Approximate values: calculated results with some random noise added.

For reference, the approximate HSE06 hybrid DFT binding energy of the complex (energy cost of separating the pair) for Fermi level at the conduction band minimum for a defect pair of a Si vacancy and a Si vacancy (VSi–VSi) in zincblende SiGe (F-43m, no. 216, ordered alloy phase) (remark: v_Si–v_Si(-2) can rearrange into a lower defect; v_Si–v_Si can rearrange into a lower defect) is about -0.2 eV.
When a defect pair of S at the N position and Al at the Ga position (SN–AlGa) in GaN is treated with approximate HSE06 hybrid DFT, the binding energy of the complex (energy cost of separating the pair) for Fermi level at the conduction band minimum is about 0.3 eV.
Note on a defect pair of H in an interstitial position and B at the Be position (H(i)–B(Be)) in wurtzite BeO: binding energy of the complex (energy cost of separating the pair) for B(Be)¹⁺ + H(i)¹⁺ -> (B(Be)–H(i))²⁺ with approximate HSE06 hybrid DFT is about -0.9 eV.
The approximate r2SCAN meta-GGA prediction for the binding energy of the complex (energy cost of separating the pair) for Ge(Si)⁰ + Cu(i)¹⁺ -> (Ge(Si)–Cu(i))¹⁺ of a defect pair of Cu in an interstitial position and a substitutional Ge atom (Cu(i)–Ge(Si)) in Si is -0.11 eV.
Entry for a defect pair of an O vacancy and W at the Hf position (VO–WHf) in baddeleyite-type HfO2: approximate HSE06 hybrid DFT binding energy of the complex (energy cost of separating the pair) for W(Hf)²⁺ + V(O)²⁺ -> (W(Hf)–V(O))⁴⁺ = -0.26 eV.
With the approximate r2SCAN meta-GGA functional, the binding energy of the complex (energy cost of separating the pair) for P(Si)¹⁺ + Ti(Hf)¹⁻ -> (P(Si)–Ti(Hf))⁰ for a defect pair of Ti at the Hf position and P at the Si position (TiHf–PSi) in HfSiO4 (I4_1/amd, no. 141) works out to 0.5 eV.
Modelling a defect pair of a Ga vacancy and Al at the Ga position (VGa–AlGa) in monoclinic Ga2O3 (remark: Al_Ga–v_Ga can rearrange into a lower defect; v_Ga can rearrange into a lower defect) with approximate PBE0, one finds that the binding energy of the complex (energy cost of separating the pair) for Al(Ga)⁰ + V(Ga)⁰ -> (Al(Ga)–V(Ga))⁰ is about -0.2 eV.
As for N on O's site next to interstitial Ga in β-Ga2O3 (C2/m), the binding energy of the complex (energy cost of separating the pair) for N(O)¹⁻ + Ga(i)³⁺ -> (N(O)–Ga(i))²⁺ with approximate r2SCAN meta-GGA comes out at 2.05 eV.
For a system consisting of a defect pair of a Ga vacancy and P at the N position (VGa–PN) in GaN (remark: P_N–v_Ga can rearrange into a lower defect), the approximate HSE06 hybrid DFT binding energy of the complex (energy cost of separating the pair) for P(N)⁰ + V(Ga)³⁻ -> (P(N)–V(Ga))³⁻ is 1.24 eV.
